Task: estimate the ML-r2SCAN result for intermetallic MgYAl2 in Cmcm.
Answer: bulk resistivity at room temperature 22.4 μΩ·cm

Q: What does ML-r2SCAN give for the nickel palladium arsenide Ni6Pd5As in P2/m?
A: The bulk resistivity at room temperature is 11.3 μΩ·cm.

Task: estimate the ML-PBEsol result for intermetallic ScAg2Sn in Cmcm.
Answer: bulk resistivity at room temperature 27.6 μΩ·cm

Q: What does ML-r2SCAN give for the hafnium sulfide Hf5S3 in P63/mcm?
A: The bulk resistivity at room temperature is 91 μΩ·cm.

Q: What does ML-PBEsol give for the zinc iron germanide Zn3Fe8Ge5 in Pm-3m?
A: The bulk resistivity at room temperature is 56 μΩ·cm.

Q: What does ML-PBEsol give for intermetallic Ca2Ag3Al4Sn in P-4m2?
A: The bulk resistivity at room temperature is 15.6 μΩ·cm.

Task: estimate the ML-r2SCAN result for the scandium indium nitride Sc9InN7 in P63/mmc.
Answer: bulk resistivity at room temperature 23.1 μΩ·cm

Q: What does ML-r2SCAN give for the tantalum phosphide Ta4P3 in C2/m?
A: The bulk resistivity at room temperature is 66 μΩ·cm.